Approximate values from a learned model for known or invented materials

compound & symmetry & method & largest magnetic moment from the spin density integrated over an atomic sphere [Bohr magnetons] \\
\hline
Ce₂NI₃ & I4₁/a, tetragonal & ML-r2SCAN+U & 1.00 \\
BaRuO₄ & I4₁/a, tetragonal & ML-r2SCAN meta-GGA & 0.78 \\
Sr₂AlCu₄O₈ & Cmmm, orthorhombic & ML-r2SCAN+U & 0.61 \\
AcCuOV & P4/nmm, tetragonal & ML-r2SCAN meta-GGA & 1.83 \\